Neural-network predictions for possibly hypothetical materials.

* orthorhombic CoZn2Sc2 (Cmmm, No. 65): ML-r²SCAN imaginary part of the interband dielectric function at 0.75 eV 38.1
* monoclinic CrSi3 (P2/c, No. 13): ML-r²SCAN elastic modulus c33 352 GPa